Nd2CoMnO6 [P-1, triclinic] | ML-r2SCAN+U | shear modulus G 71 GPa
Al2RhSe5 [P21/c, monoclinic] | ML-r2SCAN+rVV10 | shear modulus G 18.8 GPa